Surrogate-model predictions

According to ML-HSE06, the nearest-neighbour pair of the Si_i defect and an extra Co atom between lattice sites in diamond cubic Si [Fd-3m] has a binding energy (positive if they attract) (Fermi level at the conduction band's bottom) of 1.71 eV. According to ML-HSE06, a Cl_As substitution next to a N interstitial in zinc-blende GaAs [F-43m] has a E_B (neutral) of 1.56 eV. According to estimated HSE06, Zn substituting for Ce and a single C interstitial side by side in cubic CeO2 has a binding energy (positive if they attract) (Zn_Ce(0) + C_i(+4) → Zn_Ce–C_i(+4)) of 1.76 eV. According to ML-estimated HSE06, a complex of substitutional Mo on the Hf sublattice and interstitial Co in monoclinic HfO2 [P21/c] (remark: shallow levels aren't counted) has a ε(-3/-4) − E_V of 5.66 eV. At the ML-estimated HSE06 level, the F_i-Fe_i complex in beta-Ga2O3 [C2/m] (remark: shallow levels aren't counted) shows a +1/0 thermodynamic level (from VBM) of 2.58 eV. At the ML-HSE06 level, a complex of germanium on the carbon site and interstitial sodium in diamond shows a binding energy at E_F = the valence band's top of -0.12 eV. At the ML-predicted HSE06 level, a nearest-neighbor pair of Cu replacing a Ga atom and Cd in place of one Ga atom in wurtzite GaN shows an equilibrium binding energy at mid-gap of -0.24 eV. At the ML-estimated r2SCAN level, interstitial O in the -2 charge state in 3C-SiC shows a migration barrier of 2.84 eV. At the ML-estimated HSE06 level, a vacant O site next to interstitial Cu in alpha-Al2O3 [R-3c] (remark: shallow levels aren't counted) shows a transition level above valence band (+3/+2) of 2.77 eV. At the estimated HSE06 level, the Fe_Al-Fe_Al pair in wurtzite AlN [P63mc] shows a Fermi-level-dependent binding energy at the valence band's top of -0.29 eV. At the surrogate HSE06 level, a nearest-neighbor pair of Sr on the Si site and a P_Si substitution in zircon, ZrSiO4 (remark: shallow levels aren't counted) shows a thermodynamic charge transition level (+2/+1) from the valence band of 0.79 eV. According to ML-estimated HSE06, La on Mo's site next to a vacancy of S in bulk 2H-MoS2 (remark: shallow levels aren't counted) has a +1/0 transition level relative to the CBM (downward) of 1.19 eV. At the estimated r2SCAN level, W interstitial in charge state +6 in ZrO2 [P42/nmc] (tetragonal) shows a migration barrier of 2.65 eV. According to estimated HSE06, N occupying one Ge site next to one Zn atom in place of a host Ge atom in diamond-cubic Ge [Fd-3m] has a binding energy with pair and constituents neutral of 1.72 eV. According to surrogate HSE06, Y replacing a Sn atom next to a C interstitial in litharge-type SnO (remark: shallow levels aren't counted) has a transition level above valence band (+3/+1) of 0.17 eV. At the ML-predicted HSE06 level, the Lu_Ga-Zn_Ga pair in crystalline InGaZnO4, with Ga and Zn ordered in rows shows an energy released by the reaction Lu_Ga(+1) + Zn_Ga(0) → Lu_Ga–Zn_Ga(+1) of 0.27 eV.